Q: What does ML-r²SCAN+rVV10 give for LiAlCl4 in I4_1/a?
A: The average phonon frequency ⟨ω⟩ is 214 cm⁻¹.

Q: What does ML-r2SCAN give for Y7O3 in P4/mmm?
A: The average phonon frequency ⟨ω⟩ is 194 cm⁻¹.

Q: What does ML-r2SCAN give for Mg2CSiN4 in Pmn2_1?
A: The average phonon frequency ⟨ω⟩ is 570 cm⁻¹.

Q: What does ML-r²SCAN+U give for BaTi2O4 in P-1?
A: The average phonon frequency ⟨ω⟩ is 325 cm⁻¹.

Task: estimate the ML-r2SCAN result for BeFeRh4S8 in P1.
Answer: average phonon frequency ⟨ω⟩ 274 cm⁻¹

Q: What does ML-r2SCAN give for Nb3Pt3Si in Fd-3m?
A: The average phonon frequency ⟨ω⟩ is 162 cm⁻¹.

Q: What does ML-r2SCAN give for LiPrSeS in R3m?
A: The average phonon frequency ⟨ω⟩ is 160 cm⁻¹.

Q: What does ML-r2SCAN give for Ti2GeC in P6_3/mmc?
A: The average phonon frequency ⟨ω⟩ is 327 cm⁻¹.